Estimates, from a fitted model

# ML-estimated thermal conductivity [W/mK]; ML-estimated characteristic Debye temperature [kelvin]; ML-estimated enthalpy of formation from the elements [eV/at.]
Cu₄Bi₃O: 11.8 140 -0.13
TiC₀.₉O₀.₁: 33.6 896 -1.13
Ca5TaN5 (Cm): 3.22 433 -1.24
BaPr₄Si₃SeO₁₅: 1.55 413 -3.27
TiGeO₄: 4.97 675 -2.60
ZrO(TeO₄): 7.3 513 -2.24
Tm₂NiP₂: 6.9 346 -1.45
Ag₃GaI₆: 0.286 107 -0.45
MgGa2Te4: 2.15 194 -0.60
Ba₃CrInSb₅: 0.97 179 -0.76
Ca₂PtO₄: 4.23 406 -2.28
Hf₃Ir₅: 12.3 287 -0.86
Si₀.₀₆Al₀.₆₇₅Ge₀.₂₂₅Sn₀.₀₄: 25.2 378 -0.09
Mn₂Lu₂Se₅: 2.01 208 -1.49
LiPS₂: 2.86 301 -0.77
Ba₃YRhO₆: 1.40 348 -2.82
Zr₁.₁₂Ir₀.₈₃₃Rh₀.₁₄₇Sb₀.₉: 6.0 291 -1.03
BeAl₁.₉₃Cr₀.₀₇O₄: 21.3 1015 -3.38
Dy2SiS5: 1.54 303 -1.79
Cr0.91Co0.09Sb: 5.9 310 -0.11
Li₀.₆₈Ag₀.₃₂InSe₂: 1.44 203 -0.80
Zr₀.₉Y₀.₁O₁.₉₂₆: 2.93 550 -3.80
Rb₉InSb₄: 0.55 130 -0.52
SiSbS₃: 1.56 226 -0.55
potassium thioarsenite (K₃AsS₃): 1.12 210 -1.12
Si3CrCl3O6: 2.97 355 -2.54
EuMg7Si4: 2.86 461 -0.33
LiBiSeO: 1.07 232 -1.19
Ca₂SiSe₄: 1.64 247 -1.56
ErPdSb: 2.68 268 -1.19
cubic Ce₀.₇₆Zr₀.₂₄O₂ (Fm3̄m): 6.2 461 -3.76
CeOSbSe1.99Te0.01: 0.75 213 -1.79